compound	symmetry	functional	remark	result
CaPdF6(01-12) (R-3)/ZrS3(001) (P21/m) junction	-	ML-r2SCAN+rVV10 with HSE06 band edges	-	ΔEv (CaPdF6 relative to ZrS3) -3.25 eV
hexagonal Ge2Rh2N5	P63/mmc, No. 194	ML-r²SCAN	-	shear modulus 75 GPa
amorphous Nb0.66Ti0.34O2.33	-	ML-r2SCAN+rVV10	a learned potential made the glass	per-atom formation energy -2.98 eV atom⁻¹
monoclinic Mn2ZrO6	C2/m, No. 12	ML-r2SCAN+U	-	electron effective mass m* 1.65 m_e